Estimated by a model fitted to DFT

formula & symmetry & case & method & remark & result \\
\hline
monoclinic ZrO2 & - & P on O's site next to Sr on Zr's site & ML-estimated HSE06 & - & binding energy (positive if they attract) (Fermi level at mid-gap) 1.56 eV \\
α-quartz SiO2 & P3221 & single Cu interstitial directly beside substitutional N on the O site & estimated HSE06 & - & binding energy (positive if they attract) (N_O(-1) + Cu_i(-1) → N_O–Cu_i(-2)) -0.25 eV \\
orthorhombic Si2N2O & - & interstitial Ta atoms, q = 0 & ML-r2SCAN & - & kinetic barrier to long-range diffusion 0.94 eV \\
2H-MoS2 & P63/mmc & Ti on the Mo sublattice and Ti occupying one Mo site side by side & surrogate HSE06 & shallow levels aren't counted & -1/-2 ionization level above the VBM 0.51 eV \\